Calculated results with some random noise added

According to approximate HSE06 hybrid DFT, a defect pair of a Si atom occupying a Hf lattice site and a Mg atom occupying a Hf lattice site in monoclinic ordered Hf0.5Zr0.5O2 (Pc) (an ordered alloy) (remark: the host may rearrange around Mg_Hf–Si_Hf(+1); a lower state of Mg_Hf–Si_Hf(+1) may be missing; the host may rearrange around Mg_Hf–Si_Hf(0)) has a (0/+) charge transition level above the VBM of 1.14 eV.